Estimates for ideal, clean interfaces

compound; theory; remark; work of separation [J/m²]
cubic ZrO2(110) covered by monoclinic MgWO4(110); ML-estimated r²SCAN+rVV10; -; 2.5
Mg(0001) in contact with SrHfO3(001) (orthorhombic perovskite type); ML-estimated r²SCAN+rVV10; this method failed a lab check: a work of adhesion's change between two substrates; 0.9
orthorhombic LaRhO3(100) covered by rhombohedral LaCuO3(01-12); ML-estimated r²SCAN+rVV10; this method failed a lab check: work of separation; 2.3
tetragonal Ta3B2(100) covered by cubic Mo3Ge(100); ML-estimated r²SCAN+rVV10; -; 5.1
orthorhombic Cu2HgSiSe4(110) covered by hexagonal Co(10-10); ML-estimated r²SCAN+rVV10; this method failed a lab check: work of separation; 1.6
tetragonal Zr3GeO8(001) covered by trigonal Zr5Te6(11-20); ML-estimated r²SCAN+rVV10; this method failed a lab check: work of separation; 1.9
hexagonal WB2(0001) covered by cubic Mo(111); ML-estimated r²SCAN+rVV10; -; 4.9
cubic Co2FeAl(111) covered by tetragonal FePd(001); ML-estimated r²SCAN+rVV10; -; 5.4
La(001) in contact with TaC(110) (rock salt type); ML-estimated r²SCAN+rVV10; this method has passed no lab check, and failed one on pairs that react; 3.7
Pm-3n Nb3Au(111) on P63/mmc CuS(0001); ML-estimated r²SCAN+rVV10; -; 3.9
cubic Ge(111) covered by tetragonal MnPd(110); ML-estimated r²SCAN+rVV10; this method failed a lab check: work of separation; 2.3
orthorhombic Ag2GeO3(001) covered by cubic ZrN(100); ML-estimated r²SCAN+rVV10; this method failed a lab check: work of separation; 2.1
tetragonal HgI2(001) covered by orthorhombic PtGe2(010); ML-estimated r²SCAN+rVV10; this method failed a lab check: work of separation; 0.3
Pnma PdSi(011) on P2/c ZnWO4(110); ML-estimated r²SCAN+rVV10; this method failed a lab check: work of separation; 2
hexagonal LaCu2(10-11) covered by rhombohedral Ni3Se2(10-11); ML-estimated r²SCAN+rVV10; -; 1.8
Fd-3m PrPt2(111) on P-6m2 MoC(10-10); ML-estimated r²SCAN+rVV10; -; 3.8
cubic BeTe(110) covered by monoclinic TaSe3(10-2); ML-estimated r²SCAN+rVV10; this method failed a lab check: work of separation; 0.2
cubic TiN(100) covered by trigonal Ta2C(10-10); ML-estimated r²SCAN+rVV10; -; 3.4
orthorhombic CaZrO3(010) covered by cubic Ca(110); ML-estimated r²SCAN+rVV10; this method failed a lab check: work of separation; 1.4
orthorhombic BiGaO3(100) covered by cubic LaNi2(100); ML-estimated r²SCAN+rVV10; this method failed a lab check: work of separation; 2.4
orthorhombic BeO2H2(001) covered by tetragonal TaNi2(001); ML-estimated r²SCAN+rVV10; this method failed a lab check: work of separation; 0.9
cubic Rh(110) covered by monoclinic TaAs2(10-1); ML-estimated r²SCAN+rVV10; -; 3.4
tetragonal BaMoO4(001) covered by cubic NdHg(100); ML-estimated r²SCAN+rVV10; this method failed a lab check: work of separation; 1.4
Fm-3m YB12(110) on C2/m Hf2Te(001); ML-estimated r²SCAN+rVV10; -; 2.2
Al(111) in contact with Ta2Si(101) (CuAl2 type); ML-estimated r²SCAN+rVV10; this method has passed no lab check, and failed one on pairs that react; 3.2
tetragonal PbBrF(001) covered by tetragonal BiOI(001); ML-estimated r²SCAN+rVV10; -; 0.3
I4/mmm Ba2SnO4(001) on R-3m RbNdSe2(10-11); ML-estimated r²SCAN+rVV10; -; 0.3
trigonal SrGeTeO6(11-20) covered by hexagonal Ti3AlC2(0001); ML-estimated r²SCAN+rVV10; this method failed a lab check: work of separation; 5.4
cubic NiSi2(110) covered by orthorhombic W2C(101); ML-estimated r²SCAN+rVV10; -; 3.3
P42/mnm RuO2(101) on Cmcm YSi(010); ML-estimated r²SCAN+rVV10; -; 3.1
Ce(001) in contact with MoN(10−10) (δ-MoN type); ML-estimated r²SCAN+rVV10; this method has passed no lab check, and failed one on pairs that react; 3.2
orthorhombic SrSn(001) covered by hexagonal ThNi2(10-11); ML-estimated r²SCAN+rVV10; -; 1.5